compound, space group, case, method, defect formation enthalpy ΔH_f [eV]
cubic HfNbMo₂ intermetallic, #225, "neutral missing Nb atom (v(Nb)), Nb-rich regime", ML-r2SCAN, 3.20
orthorhombic TmPSe₃, #40, "neutral missing Se atom (v(Se)), Se-rich regime", ML-HSE06+D3, 1.49